Estimates for ideal, clean interfaces

According to surrogate r²SCAN+rVV10, the R-3m Ba2NF(10-14)/F-43m BN(100) interface has a separation work of 2.27 J/m². At the surrogate r²SCAN+rVV10 level, Ca(001)/InTaO4(−111) (remark: this method failed a lab check: a work of adhesion's change between two substrates) shows an ideal work of separation (W_sep) of 2.65 J/m². According to surrogate r²SCAN+rVV10, the P6/mmm YCu5(11-21)/P6/mmm ZrB2(10-11) interface has a separation work of 3.27 J/m². According to surrogate r²SCAN+rVV10, Pm-3m HoMg(100) on I4/mcm W2B(001) has a separation work of 3.89 J/m².